Estimated by a model fitted to DFT

film of B2 NdZn(110) on cubic CdTe(110) | ML-estimated r2SCAN+rVV10 (remark: this method failed a lab check: work of separation) | ideal work of separation (W_sep): 1.4 J/m2
film of B2 SmRh(111) on cubic Pd3Sn(111) | ML-estimated r2SCAN+rVV10 | ideal work of separation (W_sep): 2.93 J/m2
P6/mmm TiB2(10-11) on C2/m CuAl(11-2) | ML-estimated r2SCAN+rVV10 | ideal work of separation (W_sep): 3.16 J/m2
film of orthorhombic YSi(001) on hexagonal MgB2(10-11) | ML-estimated r2SCAN+rVV10 | ideal work of separation (W_sep): 1.87 J/m2